Neural-network predictions for real and hypothetical materials (not calculations):

[ML-r²SCAN+D3] amorphous S20As62Si18 (remark: a learned potential made the glass): formation energy E_f = -0.1 eV atom⁻¹
[ML-r²SCAN and HSE06] orthorhombic BaCu2Ge2O7 (Pnma, no. 62): static dielectric constant = 9